Estimated by a model fitted to DFT

α-quartz SiO2 (space group P3221), aluminum in place of one silicon atom paired with a hydrogen atom at an interstitial site by ML-predicted HSE06 → equilibrium binding energy at mid-gap 1.68 eV
zinc-blende CdTe, F_Te-F_Te complex by estimated HSE06 → binding energy at E_F = mid-gap 0.23 eV
β-Ga2O3, 1NN complex of the Co interstitial with substitutional Li on the Ga site by ML-predicted HSE06 → binding energy in the neutral charge state 6.35 eV
zinc-blende ZnS (space group F-43m), Ti_Zn-V_Zn complex by ML-estimated HSE06 → Fermi-level-dependent binding energy at the conduction band's bottom 0.14 eV
polar orthorhombic HfO2, Be on Hf's site next to a vacancy of Hf by ML-predicted HSE06 → binding energy (positive if they attract) (between neutral defects) 1.84 eV
diamond-cubic Ge (space group Fd-3m), Ag replacing a Ge atom next to a P atom occupying a Ge site by ML-estimated HSE06 → defect-pair binding energy for Ag_Ge(-1) + P_Ge(+1) → Ag_Ge–P_Ge(0) 0.87 eV
α-Al2O3, nearest-neighbour configuration of one Li atom in place of a host Al atom and the Sn-on-Al substitution by estimated HSE06 → binding energy (positive if they attract) (Li_Al(-2) + Sn_Al(+1) → Li_Al–Sn_Al(-1)) 1.2 eV
molybdenite (MoS2) (space group P63/mmc), nearest-neighbour configuration of a single Cl atom replacing S and Cl at an interstitial site by ML-estimated HSE06 → complex binding energy, Cl_S(0) + Cl_i(0) → Cl_S–Cl_i(0) 0.82 eV
zinc-blende ZnSe, complex of substitutional B on the Zn sublattice and In substituting for Zn by ML-estimated HSE06 → binding energy in the neutral charge state 0.58 eV
zinc-blende GaAs, nearest-neighbour pair of the V_Ga defect and substitutional As on the Ga site by estimated HSE06 → pair binding energy (As_Ga(+1) + v_Ga(-2) → As_Ga–v_Ga(-1)) 1.47 eV
wurtzite GaN (space group P63mc), nearest-neighbour configuration of substitutional P on the N site and one Lu atom in place of a host Ga atom by ML-estimated HSE06 → binding energy (positive if they attract) (Lu_Ga(0) + P_N(+1) → Lu_Ga–P_N(+1)) -0.17 eV
zinc-blende GaP, Si_Ga-Li_i pair by ML-predicted HSE06 → complex binding energy, Si_Ga(+1) + Li_i(+1) → Si_Ga–Li_i(+2) -0.43 eV
MgO (space group Fm-3m), Mn_Mg-Ni_i complex by ML-predicted HSE06 → Fermi-level-dependent binding energy at mid-gap 0.55 eV
4H-SiC (space group P63mc), one O atom in an interstitial position and Se on the Si sublattice side by side by estimated HSE06 → stabilization energy of the pair in Se_Si(+2) + O_i(0) → Se_Si–O_i(+2) 0.33 eV
SiGe, ordered as zinc blende (the real alloy is random), O on Si's site next to interstitial Fe by ML-predicted HSE06 → binding energy (positive if they attract) (between neutral defects) 0.98 eV
β-Si3N4 (space group P63/m), La on Si's site next to interstitial H by surrogate HSE06 → binding energy, neutral complex from neutral partners 4.37 eV